Machine-learning estimates for known or invented materials (not calculations):

When monoclinic CuRaCr2O8 (space group C2/m) is calculated with ML-HSE, the electronic part of the relative permittivity (εel) is 3.5.